melt-quenched amorphous Y<sub>0.45</sub>Si<sub>0.3</sub>Al<sub>0.25</sub>O<sub>x</sub> by ML-r2SCAN (remark: a learned potential made the glass) => predicted bandgap energy with band tails included 4.51 eV
Lu<sub>15</sub>YO<sub>24</sub> (P2<sub>1</sub>) by ML-r2SCAN => high-frequency dielectric constant 3.86